Machine-learning estimates, not calculations

| compound | theory | remark | W_sep [J/m²] |
|---|---|---|---|
| Fm-3m Co(100) on P4/mmm TiAl(110) | ML-predicted r2SCAN+rVV10 | - | 4.4 |
| tetragonal WSi2(110) grown on rhombohedral NaYS2(10-14) | ML-predicted r2SCAN+rVV10 | this method failed a lab check: work of separation | 1.1 |
| cubic Ta(100) grown on cubic Li2Se(110) | ML-predicted r2SCAN+rVV10 | this method failed a lab check: work of separation | 1.1 |
| ZnF2(100)/Sb(0001) interface | ML-predicted r2SCAN+rVV10 | this method has passed no lab check, and failed one on pairs that react | 0.3 |
| orthorhombic Ti2Se(110) grown on cubic NdCd(110) | ML-predicted r2SCAN+rVV10 | - | 2.5 |
| cubic C(111) grown on monoclinic ZnWO4(110) | ML-predicted r2SCAN+rVV10 | - | 2.2 |
| cubic LaMg(110) grown on tetragonal MoB(001) | ML-predicted r2SCAN+rVV10 | - | 3.1 |
| Pnma Cr3C(010) on Immm RbO(011) | ML-predicted r2SCAN+rVV10 | this method failed a lab check: work of separation | 0.6 |
| tetragonal HgCdTe2(100) [zincblende (110)] grown on monoclinic Pb2O3(100) | ML-predicted r2SCAN+rVV10 | - | 0.4 |
| orthorhombic CaAg(001) grown on cubic LuPd(110) | ML-predicted r2SCAN+rVV10 | - | 1.8 |
| Ca(001) on B-ended TiB2(0001) (aluminium diboride structure) | ML-predicted r2SCAN+rVV10 | this method has passed no lab check, and failed one on pairs that react | 3.4 |
| P4/nmm CuMnAs(001) on R-3m Y2C(10-14) | ML-predicted r2SCAN+rVV10 | - | 2.6 |
| orthorhombic Ag3Sn(001) grown on cubic HoTl(100) | ML-predicted r2SCAN+rVV10 | - | 2.3 |
| tetragonal SrBr2(100) grown on cubic Rb2PtCl6(111) | ML-predicted r2SCAN+rVV10 | - | 0.4 |
| cubic TbAs(100) grown on tetragonal Sn(101) | ML-predicted r2SCAN+rVV10 | - | 0.8 |
| I41md NbP(001) on P-1 Mg2V2O7(001) | ML-predicted r2SCAN+rVV10 | this method failed a lab check: work of separation | 2.5 |
| cubic Mo(100) grown on GaSe(0001) [P63/mmc] | ML-predicted r2SCAN+rVV10 | this method failed a lab check: work of separation | 1.7 |
| cubic TaC(100) grown on cubic PrMg2(100) | ML-predicted r2SCAN+rVV10 | - | 2.2 |
| Imm2 Cu2SnTe3(010) on Fm-3m NdTe(100) | ML-predicted r2SCAN+rVV10 | - | 0.8 |
| Fm-3m RbCl(100) on I-42d AgInTe2(001) | ML-predicted r2SCAN+rVV10 | - | 0.2 |
| orthorhombic NiB(110) grown on cubic PbS(100) | ML-predicted r2SCAN+rVV10 | this method failed a lab check: work of separation | 1.4 |
| hexagonal NbSi2(0001) grown on cubic Ni(100) | ML-predicted r2SCAN+rVV10 | - | 5 |
| MoO2(−101)/Nb(110) interface | ML-predicted r2SCAN+rVV10 | this method has passed no lab check, and failed one on pairs that react | 3.3 |
| TiAl-terminated Ti3AlC(111)/Y(0001) interface | ML-predicted r2SCAN+rVV10 | this method has passed no lab check, and failed one on pairs that react | 2.8 |
| P63/mmc Hf(10-11) on P-3m1 Sc2C(01-11) | ML-predicted r2SCAN+rVV10 | - | 2.8 |
| Pm-3m Fe4N(111) on Cmcm BaPd(010) | ML-predicted r2SCAN+rVV10 | - | 1.7 |
| tetragonal TaP(001) grown on tetragonal Mo5Si3(100) | ML-predicted r2SCAN+rVV10 | - | 5 |
| tetragonal In(001) grown on tetragonal WSi2(110) | ML-predicted r2SCAN+rVV10 | - | 1.8 |
| cubic TaC(100) grown on cubic SrTiO3(100) | ML-predicted r2SCAN+rVV10 | this method failed a lab check: work of separation | 1.4 |
| orthorhombic CaZrO3(001) grown on orthorhombic PrScO3(100) | ML-predicted r2SCAN+rVV10 | - | 2.8 |
| tetragonal BaMoO4(101) grown on orthorhombic Mg2PN3(100) | ML-predicted r2SCAN+rVV10 | - | 1.1 |
| cubic Ag(110) grown on cubic Nb(100) | ML-predicted r2SCAN+rVV10 | - | 3.1 |